Neural-network predictions (not calculations).

Crystal & Space group & Theory & Result \\
\hline
Co$_6$Zn$_5$Ge & I4/mcm & ML-r²SCAN & α$_V$/3 at 300 K 14.8 10⁻⁶/K \\
barium orthotellurate (Ba$_3$TeO$_6$) & P$\bar{3}$m1 & ML-r²SCAN & α$_V$/3 at 300 K 12.1 10⁻⁶/K \\
LiMg4FeSi3 & P21/m & ML-r2SCAN, quasi-harmonic to first order & α$_V$/3 at 300 K (r2SCAN) 17.5 10⁻⁶/K \\
RuGe & P213 & ML-r2SCAN, quasi-harmonic to first order & α$_V$/3 at 300 K (r2SCAN) 7.3 10⁻⁶/K \\
Mg8SnBi2 & Cmmm & ML-r²SCAN & α$_V$/3 at 300 K 22.2 10⁻⁶/K \\
BaSr$_7$Ti$_4$Tc$_4$O$_{24}$ & P4/mmm & ML-r2SCAN, quasi-harmonic to first order & α$_V$/3 at 300 K (r2SCAN) 8.0 10⁻⁶/K \\
CaPtO$_3$ & Cmcm & ML-r2SCAN, quasi-harmonic to first order & α$_V$/3 at 300 K (r2SCAN) 7.5 10⁻⁶/K \\
CHN$_5$O$_3$ & Cc & ML-r2SCAN, quasi-harmonic to first order & α$_V$/3 at 300 K (r2SCAN) 26.0 10⁻⁶/K \\
Al$_2$Si$_3$O$_9$ & P6$_3$/m & ML-r²SCAN & α$_V$/3 at 300 K 2.3 10⁻⁶/K \\
Ta2Ir2Pd5 & Amm2 & ML-r²SCAN & α$_V$/3 at 300 K 8.6 10⁻⁶/K \\
Mg$_2$HgS$_3$ & Cmc2$_1$ & ML-r2SCAN+rVV10, quasi-harmonic to first order & α$_V$/3 at 300 K (r2SCAN) 4.2 10⁻⁶/K \\
La$_3$LuMgAg$_2$O$_{10}$ & I4$_1$/a & ML-r2SCAN+U & α$_V$/3 at 300 K 9.1 10⁻⁶/K \\
LaRu$_4$Bi$_{12}$ & Im$\bar{3}$ & ML-r²SCAN & α$_V$/3 at 300 K 10.6 10⁻⁶/K \\
Cs$_2$CdI$_2$O$_7$ & R3 & ML-r2SCAN, quasi-harmonic to first order & α$_V$/3 at 300 K (r2SCAN) 19.6 10⁻⁶/K \\
MoMnC & P2$_1$/c & ML-r2SCAN, quasi-harmonic to first order & α$_V$/3 at 300 K (r2SCAN) 6.8 10⁻⁶/K \\
Co$_4$Ni$_8$Se$_7$S$_8$ & P1 & ML-r2SCAN, quasi-harmonic to first order & α$_V$/3 at 300 K (r2SCAN) 9.9 10⁻⁶/K \\
YAu$_2$Al$_4$ & Pnma & ML-r2SCAN, quasi-harmonic to first order & α$_V$/3 at 300 K (r2SCAN) 11.3 10⁻⁶/K \\
gamma-dicalcium germanate & - & ML-r2SCAN, quasi-harmonic to first order & α$_V$/3 at 300 K (r2SCAN) 8.5 10⁻⁶/K \\
Ag$_2$SnHgPtSe$_8$ & R$\bar{3}$m & ML-r²SCAN & α$_V$/3 at 300 K 12.8 10⁻⁶/K \\
Ta$_7$NbCu$_8$S$_{16}$ & Pm$\bar{3}$ & ML-r2SCAN, quasi-harmonic to first order & α$_V$/3 at 300 K (r2SCAN) 8.7 10⁻⁶/K \\
Ni$_2$BiSb & Cm & ML-r2SCAN+rVV10 & α$_V$/3 at 300 K 13.7 10⁻⁶/K \\
GaAc$_3$N$_2$ & P6$_3$/mmc & ML-r2SCAN, quasi-harmonic to first order & α$_V$/3 at 300 K (r2SCAN) 11.2 10⁻⁶/K \\
YMn7Cu4Ni4O16 & #2 & ML-r2SCAN, quasi-harmonic to first order & α$_V$/3 at 300 K (r2SCAN) 9.0 10⁻⁶/K \\
Ta$_3$V$_3$N & P$\bar{4}$ & ML-r2SCAN, quasi-harmonic to first order & α$_V$/3 at 300 K (r2SCAN) 5.7 10⁻⁶/K \\